Machine-learning estimates, not calculations

Formula	Symmetry	Case	Theory	Result
monoclinic ZrO2	-	lithium at a zirconium site next to a Cr_i interstitial	surrogate HSE06	complex binding energy for total charge +3 1.49 eV
monoclinic HfO2	-	Al on Hf's site next to As on O's site	ML-HSE06	complex binding energy, Al_Hf(-1) + As_O(-1) → Al_Hf–As_O(-2) 0.72 eV
anatase TiO2	I41/amd	complex of a Ba_Ti substitution and substitutional In on the Ti sublattice	surrogate HSE06	binding energy for Ba_Ti(-2) + In_Ti(-1) → Ba_Ti–In_Ti(-3) -0.13 eV
wurtzite ZnO	-	Al_Zn substitution next to interstitial K	ML-predicted HSE06	binding energy in the neutral charge state -0.52 eV
zinc-blende SiGe	-	nearest-neighbour pair of P at a site normally held by Ge and S on the Si sublattice, an ordered alloy	estimated HSE06	binding energy of the neutral pair 0.99 eV
β-Si3N4	-	first-neighbour pair formed by Ga at a site normally held by Si and Mg at a site normally held by Si	estimated HSE06	fixed-charge binding energy (q = 0) 0.53 eV
β-Ga2O3	-	interstitial K beside an In atom occupying a Ga site	estimated HSE06	fixed-charge binding energy for In_Ga(0) + K_i(+1) → In_Ga–K_i(+1) 0.06 eV
4H-SiC	-	missing silicon atom paired with a Li_i interstitial	ML-HSE06	binding energy (positive if they attract) (v_Si(-4) + Li_i(+1) → v_Si–Li_i(-3)) 4.67 eV
bixbyite In2O3	Ia-3	vacant O site beside Hf at an In site	ML-HSE06	binding energy with the Fermi level at the conduction band's bottom -0.56 eV
Si-I	-	Cu_Si-O_i pair	ML-estimated HSE06	binding energy for all-neutral constituents 0.61 eV
zinc-blende InP	-	nearest-neighbour pair of the Mn_In substitutional defect and Ga occupying one P site	ML-predicted HSE06	binding energy in the neutral charge state 1.2 eV
crystalline InGaZnO4, with Ga and Zn ordered in rows	-	nearest-neighbour pair of the La-on-In substitution and Na at a site normally held by In	ML-estimated HSE06	fixed-charge binding energy for La_In(0) + Na_In(-1) → La_In–Na_In(-1) 0.28 eV
In0.5Ga0.5As, with In and Ga in alternate (001) planes (the real alloy is mostly random)	-	one C atom in place of a host As atom and a single Mn atom replacing Ga on neighbouring sites	ML-estimated HSE06	binding energy (positive if they attract) (Fermi level at mid-gap) -0.11 eV
α-quartz SiO2	-	Be on Si's site next to interstitial C	estimated HSE06	binding energy with the Fermi level at mid-gap 3.51 eV
zircon, ZrSiO4	-	Ni on Zr's site next to interstitial Be	surrogate HSE06	stabilization energy of the pair in Ni_Zr(-1) + Be_i(+2) → Ni_Zr–Be_i(+1) 1.64 eV
HfSiO4	I41/amd	Ga atom occupying a Si site beside Ga at a Hf site	ML-estimated HSE06	binding energy in the neutral charge state 0.88 eV
zinc-blende CdTe	-	complex of a F atom occupying a Te site and P substituting for Te	surrogate HSE06	pair binding energy for a Fermi level at the conduction band's bottom 0.34 eV
zinc-blende ZnS	-	Fe_Zn-W_Zn pair	ML-predicted HSE06	pair binding energy (Fe_Zn(0) + W_Zn(+1) → Fe_Zn–W_Zn(+1)) 0.21 eV
wurtzite GaN	-	Cu_i-Mn_i pair	ML-HSE06	charge-conserving binding energy for Cu_i(+1) + Mn_i(+1) → Cu_i–Mn_i(+2) 0.23 eV
romarchite (SnO)	-	extra, interstitial N atom beside substitutional Re on the Sn sublattice	ML-predicted HSE06	complex binding energy with E_F at mid-gap 1.17 eV
hexagonal La2O3	-	iron atom occupying a lanthanum site paired with titanium at a lanthanum site	ML-estimated HSE06	energy gain upon Fe_La(-1) + Ti_La(0) → Fe_La–Ti_La(-1) 0.31 eV
zinc-blende ZnTe	-	substitutional Sc on the Zn sublattice paired with interstitial Zn	ML-estimated HSE06	energy lowering upon pairing, Sc_Zn(-1) + Zn_i(0) → Sc_Zn–Zn_i(-1) 0.6 eV
zinc-blende GaSb	F-43m	P_Ga-Zr_Ga pair	ML-estimated HSE06	binding energy (positive if they attract) (Fermi level at mid-gap) 0.16 eV
periclase (MgO)	-	C on O's site next to Sn on Mg's site	surrogate HSE06	binding energy with pair and constituents neutral 5 eV